Machine-learning estimates, not calculations

| Compound | Space group | System | Theory | Long-range migration barrier [eV] |
|---|---|---|---|---|
| SiC | F-43m | mobile interstitial Cu carrying total charge 0, 3C | ML-HSE06 | 1.41 |